ML-DFT (r2SCAN) gives LiRhBi intermetallic in P4/nmm an imaginary part of the interband dielectric function at 5 eV of 7.5.